Machine-learning estimates for possibly hypothetical materials (not simulated directly):

Task: estimate the ML-r2SCAN+rVV10 with HSE06 band edges result for CuZn(110) on LiCl(110) (rock salt structure).
Answer: electron barrier 4.1 eV